Machine-learning estimates, not calculations

Calculations on the ZnTe(100)/AuBr(001) interface with surrogate r2SCAN+rVV10 yield a work of separation per unit area of 0.31 J/m2.
Calculations on the RbLaSe$_{2}$(11$\bar{2}$0)/BaMg$_{2}$As$_{2}$(0001) interface with surrogate r2SCAN+rVV10 yield a work of separation per unit area of 0.64 J/m2.
Calculations on the Pb(100)/Nb$_{2}$AlC(0001) interface with surrogate r2SCAN+rVV10 yield a work of separation per unit area of 2.61 J/m2.
Calculations on Pt$_{3}$Sn(111) deposited on Ta-terminated ε-TaN-structured TaN(0001) with surrogate r2SCAN+rVV10 (remark: this method has passed no lab check, and failed one on pairs that react) yield an interface separation energy of 5.37 J/m2.
With surrogate r2SCAN+rVV10, we obtain for Pm-3m Ti3AlC(100) on I4/mmm OsAl2(001) (remark: this method failed a lab check: work of separation) a work of separation per unit area of 3.08 J/m2.
Calculations on Pd(001) deposited on BaO(001) with surrogate r2SCAN+rVV10 (remark: this method failed a lab check: a work of adhesion's change between two substrates) yield an interface separation energy of 1.23 J/m2.
With surrogate r2SCAN+rVV10, we obtain for P6/mmm AlB2(10-11) on Fm-3m InTe(111) a work of separation per unit area of 0.97 J/m2.
With surrogate r2SCAN+rVV10, we obtain for the Ni$_{3}$Se$_{2}$(10$\bar{1}$1)/LaPd$_{3}$(100) interface a work of separation per unit area of 2.17 J/m2.
With surrogate r2SCAN+rVV10, we obtain for the MgI$_{2}$(0001)/AlN(0001)A interface a work of separation per unit area of 0.27 J/m2.
With surrogate r2SCAN+rVV10, we obtain for P-31m Li2ZrF6(10-11) on P42/mnm TiO2(110) a work of separation per unit area of 0.7 J/m2.
Calculations on Re(0001) deposited on V-terminated V$_{3}$Si(001) with surrogate r2SCAN+rVV10 (remark: this method has passed no lab check, and failed one on pairs that react) yield an interface separation energy of 4.87 J/m2.
Calculations on TiAl(101) deposited on WO$_{2}$(100) with surrogate r2SCAN+rVV10 (remark: this method has passed no lab check, and failed one on pairs that react) yield an interface separation energy of 2.48 J/m2.
With surrogate r2SCAN+rVV10, we obtain for the LaMg(110)/cubic Pr$_{2}$O$_{3}$(110) interface (remark: this method failed a lab check: work of separation) a work of separation per unit area of 1.5 J/m2.
With surrogate r2SCAN+rVV10, we obtain for the Fe$_{3}$C(110)/Mo$_{2}$N(101) interface a work of separation per unit area of 4.59 J/m2.
With surrogate r2SCAN+rVV10, we obtain for the Ag(100)/ZrB$_{12}$(110) interface a work of separation per unit area of 2.33 J/m2.
Calculations on the Ti$_{3}$AlN(110)/Pd$_{4}$Se(100) interface with surrogate r2SCAN+rVV10 yield a work of separation per unit area of 5.19 J/m2.
With surrogate r2SCAN+rVV10, we obtain for the HfSiS(001)/Mo$_{3}$Te$_{4}$(10$\bar{1}$1) interface a work of separation per unit area of 0.51 J/m2.
Calculations on P6222 TaGe2(10-10) on Fm-3m NiSi2(111) with surrogate r2SCAN+rVV10 yield a work of separation per unit area of 2.43 J/m2.
With surrogate r2SCAN+rVV10, we obtain for the Tm(0001)/RbDyO$_{2}$(0001) interface (remark: this method failed a lab check: work of separation) a work of separation per unit area of 0.37 J/m2.
Calculations on Fm-3m La(110) on P-3m1 HfS2(0001) with surrogate r2SCAN+rVV10 (remark: this method failed a lab check: work of separation) yield a work of separation per unit area of 1.79 J/m2.
Calculations on Sc(0001) deposited on NaTaO$_{3}$(120) with surrogate r2SCAN+rVV10 (remark: this method failed a lab check: a work of adhesion's change between two substrates) yield an interface separation energy of 2.42 J/m2.
Calculations on C2/m AlNbO4(110) on C2221 BaNb2O6(010) with surrogate r2SCAN+rVV10 yield a work of separation per unit area of 1.4 J/m2.
Calculations on the ZrTe$_{5}$(010)/CaAgP(10$\bar{1}$0) interface with surrogate r2SCAN+rVV10 (remark: this method failed a lab check: work of separation) yield a work of separation per unit area of 0.83 J/m2.
Calculations on the Ti$_{3}$AlC$_{2}$(0001)/Fe$_{4}$N(100) interface with surrogate r2SCAN+rVV10 yield a work of separation per unit area of 4.17 J/m2.
With surrogate r2SCAN+rVV10, we obtain for the HfH$_{2}$(112)/BiTaO$_{4}$(110) interface (remark: this method failed a lab check: work of separation) a work of separation per unit area of 2.47 J/m2.
Calculations on the ZrTe(11$\bar{2}$0)/SnO$_{2}$(110) interface with surrogate r2SCAN+rVV10 (remark: this method failed a lab check: work of separation) yield a work of separation per unit area of 2.07 J/m2.
With surrogate r2SCAN+rVV10, we obtain for Cd(0001) on ZnAl2O4(001) (spinel structure) (remark: this method failed a lab check: a work of adhesion's change between two substrates) an interface separation energy of 0.51 J/m2.
Calculations on the TaTe$_{2}$(20$\bar{1}$)/W$_{5}$Si$_{3}$(100) interface with surrogate r2SCAN+rVV10 yield a work of separation per unit area of 1.25 J/m2.
With surrogate r2SCAN+rVV10, we obtain for the Nb(110)/Co$_{2}$MnAl(100) interface a work of separation per unit area of 4.77 J/m2.
With surrogate r2SCAN+rVV10, we obtain for the Mo$_{3}$Si(111)/Pr$_{2}$O$_{2}$S(0001) interface (remark: this method failed a lab check: work of separation) a work of separation per unit area of 2.26 J/m2.
Calculations on R-3c Ti2O3(0001) on P42/mnm TaO2(100) with surrogate r2SCAN+rVV10 yield a work of separation per unit area of 2 J/m2.
With surrogate r2SCAN+rVV10, we obtain for the InTe(111)/ZrB$_{2}$(10$\bar{1}$1) interface a work of separation per unit area of 1.39 J/m2.